Surrogate-model predictions

- I4/mcm BaTe$_{2}$(100) with a C2/m Nb$_{2}$Se(001) overlayer: ML-predicted r²SCAN+rVV10 (remark: this method failed a lab check: work of separation) ideal work of separation 0.8 J m⁻²
- P4/mmm TiAl(110) on Immm V3B4(112): ML-predicted r²SCAN+rVV10 ideal work of separation 3.8 J m⁻²
- Cd(0001) on Mo-ended MoB2(0001) (rhombohedral MoB2 structure): ML-predicted r²SCAN+rVV10 (remark: this method has passed no lab check, and failed one on pairs that react) ideal work of separation 2.9 J m⁻²
- Fddd Sc$_{2}$Te$_{3}$(001) with an I4/mcm V$_{5}$Si$_{3}$(101) overlayer: ML-predicted r²SCAN+rVV10 (remark: this method failed a lab check: work of separation) ideal work of separation 1.8 J m⁻²
- P6$_{3}$/mmc Mo$_{2}$GaC(0001) with an I4/mmm TiGa$_{3}$(112) overlayer: ML-predicted r²SCAN+rVV10 ideal work of separation 4.3 J m⁻²
- Fm$\bar{3}$m ScSb(100) with a P6/mmm BaAg$_{5}$(10$\bar{1}$0) overlayer: ML-predicted r²SCAN+rVV10 ideal work of separation 1.1 J m⁻²
- I4/mmm Ca$_{4}$As$_{2}$O(001) with a Pm$\bar{3}$m Sc$_{3}$InN(100) overlayer: ML-predicted r²SCAN+rVV10 (remark: this method failed a lab check: work of separation) ideal work of separation 1.6 J m⁻²
- Fm$\bar{3}$m ScS(100) with a Fm$\bar{3}$m InTe(111) overlayer: ML-predicted r²SCAN+rVV10 ideal work of separation 0.9 J m⁻²
- R$\bar{3}$m PtCoO$_{2}$(01$\bar{1}$2) with a P6$_{3}$/mmc Hf(0001) overlayer: ML-predicted r²SCAN+rVV10 ideal work of separation 4.7 J m⁻²
- Pnma BaCu$_{2}$Se$_{2}$(100) with a Fm$\bar{3}$m Ag(110) overlayer: ML-predicted r²SCAN+rVV10 (remark: this method failed a lab check: work of separation) ideal work of separation 1.5 J m⁻²
- R-3m RbErO2(10-14) on I-42d CuGaSe2(101): ML-predicted r²SCAN+rVV10 ideal work of separation 0.7 J m⁻²
- I$\bar{4}$2m Cu$_{2}$CdGeSe$_{4}$(001) with a Cmcm HfSi$_{2}$(010) overlayer: ML-predicted r²SCAN+rVV10 (remark: this method failed a lab check: work of separation) ideal work of separation 1.9 J m⁻²
- Pm$\bar{3}$m CoAl(110) with a Pm$\bar{3}$m Pd$_{3}$Sn(100) overlayer: ML-predicted r²SCAN+rVV10 ideal work of separation 3.9 J m⁻²
- F$\bar{4}$3m BP(110) with a P6/mmm NbAu$_{2}$(10$\bar{1}$0) overlayer: ML-predicted r²SCAN+rVV10 (remark: this method failed a lab check: work of separation) ideal work of separation 3.4 J m⁻²
- Pm$\bar{3}$m FeNi$_{3}$(110) with a Fd$\bar{3}$m LaNi$_{2}$(111) overlayer: ML-predicted r²SCAN+rVV10 ideal work of separation 3.1 J m⁻²
- F$\bar{4}$3m YPtSb(110) with a F$\bar{4}$3m GaAs(110) overlayer: ML-predicted r²SCAN+rVV10 ideal work of separation 1.2 J m⁻²
- R-3m KNdS2(0001) on I4122 CdAs2(100): ML-predicted r²SCAN+rVV10 ideal work of separation 0.7 J m⁻²
- P$\bar{3}$1m Li$_{2}$ZrF$_{6}$(10$\bar{1}$0) with an I4/mmm OsAl$_{2}$(101) overlayer: ML-predicted r²SCAN+rVV10 ideal work of separation 0.6 J m⁻²
- Fm$\bar{3}$m YSb(100) with a Pm$\bar{3}$m LaPd$_{3}$(111) overlayer: ML-predicted r²SCAN+rVV10 ideal work of separation 1.6 J m⁻²
- I4/mcm CoSn$_{2}$(101) with a Fm$\bar{3}$m Pb(110) overlayer: ML-predicted r²SCAN+rVV10 ideal work of separation 1.2 J m⁻²
- P2/c ScTaO$_{4}$(110) with a Pm$\bar{3}$m LuMg(110) overlayer: ML-predicted r²SCAN+rVV10 (remark: this method failed a lab check: work of separation) ideal work of separation 2 J m⁻²
- Pnnm CaCl$_{2}$(100) with a P4/nmm AcOCl(001) overlayer: ML-predicted r²SCAN+rVV10 ideal work of separation 0.5 J m⁻²
- Pm$\bar{3}$m ZrRu(111) with a Pm$\bar{3}$m CoGa(110) overlayer: ML-predicted r²SCAN+rVV10 ideal work of separation 3.9 J m⁻²
- I4/mcm W$_{5}$Si$_{3}$(100) with a Cmcm Nb$_{2}$B$_{3}$(010) overlayer: ML-predicted r²SCAN+rVV10 ideal work of separation 2.9 J m⁻²